Formula, Symmetry, Method, Predicted energy band gap [eV]
tetragonal HfTiV2Cu2O6, I4/m, ML-r2SCAN, 0.2
hexagonal Sr2CoGa3, P6_3/mmc, ML-r2SCAN, 0.0
orthorhombic LiAg2PdAu4, Cmmm, ML-r2SCAN, 0.0
Ca3Br2F4, I4/mmm, ML-r2SCAN+rVV10, 5.7
Ag3ScGeO5, P-1, ML-r2SCAN, 0.9
Tl2Cd2(SO4)3, P212121, ML-r2SCAN+U, 4.9
hexagonal V6Ge2P, P-62m, ML-r2SCAN, 0.0
Fe2AlN3, P3m1, ML-r2SCAN, 0.6
NaTi3Ru3AlTe, I-4m2, ML-r2SCAN, 0.0
monoclinic ScHf5N6, C2/m, ML-r2SCAN, 0.0
monoclinic Ni11NbO8(BO3)4, Pm, ML-r2SCAN+U, 0.1
Ca4ZrTi2Al3Sn2, Cmm2, ML-r2SCAN, 0.0